Estimates from a network trained on simulations for possibly hypothetical materials

At the ML-DFT (r2SCAN) level, NiTa3LaO5 (P4_2/m) shows an average linear thermal expansivity at room temperature of 6.1 ppm/K.

At the ML-r²SCAN+D3 level, a-Ga-As-Se-S (27 at.% As, 26 at.% Se and 18 at.% S, balance Ga) (remark: a learned potential made the glass) shows an energy of formation per atom of -0.39 eV atom⁻¹.

According to ML-r²SCAN+rVV10, the nickel ditelluride–palladium diselenide monolayer interface has an unrelaxed separation energy per unit area of 0.32 J/m2.

At the ML-r²SCAN+U level, TiFe2MnO6 (I4_1/amd) shows an effective mass of a hole (m*h) of 3.5 m_0.

According to ML-r²SCAN+rVV10, Au18Ba3Rb2 (P3) has a formation energy from the elements of -0.41 eV atom⁻¹.

At the ML-hybrid DFT (HSE06) level, amorphous As14Sb11Si11Te55Se9 (remark: a learned potential made the glass) shows an estimated bandgap energy with band tails omitted of 1.51 eV.

At the ML-DFT (r2SCAN) level, the (40-1) face of Ca5BaO6 (C2/m) shows a meta-GGA (r2SCAN) adsorption energy for *H of 0.59 eV.

At the ML-r²SCAN+rVV10 level, C2/m TaTe2(20-1) on Fm-3m Na2O(111) (remark: this method failed a lab check) shows a work of separation per unit area of 0.38 J/m2.

According to ML-r²SCAN+D3, a-Se-Ge-Te-As (27 at.% Ge, 16 at.% Te and 8 at.% As, balance Se) (remark: a learned potential made the glass) has an energy of formation per atom of -0.09 eV atom⁻¹.

According to ML-r²SCAN with HSE06 band edges, the Au5Sn/indium phosphide (001) contact (remark: this method failed a lab check) has a Schottky barrier height for electrons of 0.46 eV.

At the ML-DFT (r2SCAN) level, In2IrCuSc4 (R-3m) shows a Drude plasma energy ħΩ_p of 3.36 eV.

At the ML-hybrid DFT (HSE06) level, Hg5MgS6 (Cm) shows an estimated band gap of 0.95 eV.

At the ML-DFT (r2SCAN) level, Bi2WO7Se (P2_1) shows a mean κ_lat at room temperature with no phonon–isotope scattering (r2SCAN phonon BTE) of 0.96 W m-1 K-1.

According to ML-DFT (r2SCAN), Ir3Ho5 (P6_3/mcm) has a bulk modulus K of 94 GPa.

At the ML-hybrid DFT (HSE06) level, YAl2Sb4 (P21/c) shows an estimated band gap of 0.28 eV.

At the ML-DFT (r2SCAN) level, the iridium monosilicide/diamond(110) contact shows an interface energy per unit area of 4.02 J/m2.

According to ML-DFT-PBEsol, ZnAlLaSr2 (P-4m2) has a shear modulus G of 18.4 GPa.

At the ML-r²SCAN+rVV10 with HSE06 band edges level, magnesium ditelluride (100) (Pa-3) with a tantalum carbide (100) (Fm-3m) overlayer (remark: this method failed a lab check) shows a Schottky barrier height for electrons of 0.70 eV.

According to ML-r²SCAN+rVV10 with HSE06 band edges, a Cr substitutional on Ca in Bi2Ca4O (I4/mmm) (remark: further charges may be stable) has a (0/+) donor level above the valence band of 0.11 eV.

At the ML-r²SCAN and r²SCAN+rVV10 level, Mg3Sb8P22 (I4mm) shows a low-frequency dielectric constant of 13.0.

At the ML-r²SCAN+rVV10 with HSE06 band edges level, HfGeTe4(010) (Cmc2_1) with a silver(111) (Fm-3m) overlayer (remark: this method failed a lab check) shows a Schottky barrier height for electrons of 0.34 eV.

At the ML-r²SCAN+rVV10 level, titanium carbide (100) (Fm-3m) on top of magnesium antimonate (001) (P4_2/mnm), fit 2 (remark: this method failed a lab check) shows a work of separation per unit area of 2.17 J/m2.

At the ML-DFT (r2SCAN) level, Sc2TiIr4Al (I4/mmm) shows a formation energy from the elements of -1.07 eV atom⁻¹.

At the ML-DFT (r2SCAN) level, NCd (Pm-3m) shows a bulk modulus K of 125 GPa.